# Approximate values from a learned model

K3Y2GeBSe3S5 (P-1) by ML-DFT-r2SCAN (remark: without LO-TO splitting) → top zone-centre optical mode 751 cm^-1
53.5SiO2–16.3La2O3–30.2GeO2 glass (mol%) by ML-r²SCAN+rVV10 (remark: a learned potential made the glass) → density (d) 4.05 g/cm³
Ga5Pt2B8 (Pmmm) by ML-DFT-r2SCAN → predicted bandgap energy 0.00 eV
Zn3Cu4Mo3O14 (Cmce) by ML-r²SCAN+U, with HSE06's ε∞ → ε_s 10.1
BeZn4Si2SbP5 (C2) by ML-DFT-r2SCAN → isotopically pure average lattice thermal conductivity at 300 K (r2SCAN, BTE) 16.6 W m⁻¹ K⁻¹
crystalline Mo3Pt on an a-SiO2 substrate by ML-DFT-r2SCAN (remark: a learned potential made the glass; this method failed a lab check) → gate electrode EWF 4.36 eV
La2O2Te (103) with a SrS2 (112) overlayer by ML-r²SCAN+rVV10 with HSE06 band edges → VBO (SrS2 relative to La2O2Te) -0.08 eV
CaMgGe2O6 (C2/c), Tb_Ca defect by ML-DFT-HSE06 (remark: further charges may be stable; 4f levels left out) → (0/+1) charge transition level above the VBM 4.90 eV
Cs2LiLa(BO3)2 (Pbcm), T = 300 K by ML-DFT-r2SCAN → lattice thermal conductivity without isotope scattering 0.95 W m⁻¹ K⁻¹
ScAlN2 (100) [wurtzite (11-20)]/Cu (111), fit 2 by ML-r²SCAN+rVV10 (remark: this method failed a lab check) → work of separation per unit area 2.04 J/m2
In7AlO12 (C2/c), O migration by the vacancy mechanism, charge: -2, path: the easiest by ML-r²SCAN on a learned potential's paths → migration barrier E_m 0.97 eV
K2OsO4 (101) surface (Amm2), from the bulk band edges by ML-DFT-r2SCAN → ionization potential (IP) 3.79 eV
PtAuBi6 (R-3) by ML-r²SCAN+rVV10 → bare plasma frequency ω_pl 4.88 eV
Ta6Cd4BiO21 (Cm), T = 300 K by ML-DFT-r2SCAN → lattice thermal conductivity without isotope scattering 2.03 W m⁻¹ K⁻¹
VPt/α-Ga2O3 (0001) contact by ML-r²SCAN with HSE06 band edges (remark: this method failed a lab check) → n-type SBH 0.58 eV
AcSc(AlS3)2 (P-1) by ML-DFT-r2SCAN → ε_s 14.3
Sm3Zr24ScP14 (P-6), neutral P vacancy, P-rich by ML-DFT-r2SCAN → formation energy E_f 4.41 eV
SnO2 (101) (rutile structure) with a Tl (0001) overlayer by ML-r²SCAN+rVV10 with HSE06 band edges → n-type SBH -0.25 eV
SrSnO3 (Pnma), H_i defect by ML-r²SCAN with HSE06 band edges (remark: further charges may be stable) → (0/+1) charge transition level above the VBM 3.53 eV
Ga7Ge2B2Sb7 (111) surface (Amm2) by ML-DFT-r2SCAN → vacuum work function 4.61 eV
RbAlAs2S5 (1-10) surface (P1) by ML-DFT-r2SCAN → surface formation energy 0.23 J/m2
SrCu9Mg4 (I4/mcm) by ML-DFT-r2SCAN → electrical resistivity at 300 K 11.0 μΩ cm
ordered ZnSiAs1.5P0.5 (C2), V_As defect by ML-DD-RSH-CAM (remark: further charges may be stable) → (-1/0) charge transition level above the VBM 0.79 eV
FrPO2Br2 (Pnma), neutral V_Br defect, bromine chemical potential at its upper limit by ML-DFT-r2SCAN → formation energy E_f 2.58 eV
V2Zn4BrO8F (111) surface (P1), from the bulk band edges by ML-DFT-HSE06 → ionization potential (IP) 8.25 eV
68.4ZrO2–16.4Ga2O3–15.1In2O3 glass (mol%) by ML-r²SCAN+rVV10 (remark: a learned potential made the glass) → density (d) 5.70 g/cm³
70.9In2O3–29.1SnO2 glass (mol%) by ML-DFT-r2SCAN (remark: a learned potential made the glass) → static dielectric constant ε_0 16.0
Ca3In2O6 (I4/mmm) by ML-r²SCANh → high-frequency dielectric constant ε_∞ 3.72
Mg2Y/GaN (10-10) contact by ML-DFT-r2SCAN → specific interfacial energy -0.89 J/m2
CsAg3SeS (10-10) surface (P3m1), from the bulk band edges by ML-DFT-HSE06 → ionization potential (IP) 4.85 eV
Rh (100) deposited on Na2Te (110) by ML-r²SCAN+rVV10 with HSE06 band edges (remark: this method failed a lab check) → n-type SBH 0.46 eV
Ba3SrNb2O9 (P-3m1) by ML-DFT-r2SCAN → r2SCAN electronic dielectric constant 4.31